Estimates from a network trained on simulations for real and hypothetical materials (not simulated directly)

With ML-r2SCAN+rVV10, we obtain for a LiSr₂BiO(1 0 1) slab [P4/mmm] a surface energy of 0.86 J/m2.